Values estimated by a neural network (not calculations).

When NaSnBr3 (R3c) is calculated with ML-r²SCAN+rVV10, the static k value is 11.7.
We ran ML-DFT (r2SCAN) on a (111)-oriented surface of Bi₉O₂₁(AsO₄) (C2, #5) and found that its surface formation energy is 0.58 J/m2.